Surrogate-model predictions

## B1 MgO, substitutional Sb on the Mg site paired with the Cu_Mg substitutional defect at nearest-neighbour distance
ML-predicted HSE06 results
remark: shallow levels aren't counted
(+1/0) level measured from the valence band maximum: 3.56 eV